formula, symmetry, system, theory, remark, result
melt-quenched amorphous As29Sb20Se51, -, -, ML-r2SCAN+D3, a learned potential made the glass, predicted bandgap energy with band tails omitted 1.51 eV
AgCd2GaTe4, I-42m, temperature: 300, ML-r2SCAN+rVV10, -, "isotopically pure average lattice thermal conductivity at 300 K (r2SCAN, BTE) 2.03 W/m-K"